Crystal  Space group  Case  Method  Result
Sb4FeS4  No. 121  (112) facet  ML-RPBE  adsorption energy of C by RPBE 3.85 eV
C11H11NO3  No. 7  -  ML-HSE06  predicted band gap 3.66 eV